Machine-learning estimates for materials that may not exist (not first-principles results).

According to ML-r2SCAN, V3P4NO16 (space group P2/c, No. 13) has an electronic contribution to the dielectric constant of 4.05.